Values estimated by a neural network for real and hypothetical materials.

Calculations on the (01-12) surface of Ti3Co4Cu (space group R-3m) with ML-DFT-r2SCAN yield a work function φ of 3.94 eV.
With ML-r2SCAN+rVV10, we obtain for a Sc2Al3(010) slab (space group Fdd2, no. 43) a work function φ of 3.77 eV.
With ML-r2SCAN+rVV10, we obtain for an Y2V5CuSi2Mo6(100) slab (space group Immm, no. 71) a work function φ of 4.07 eV.
With ML-DFT-r2SCAN, we obtain for an Y6CAs2(100) slab (space group P21/c, no. 14) a work function φ of 2.92 eV.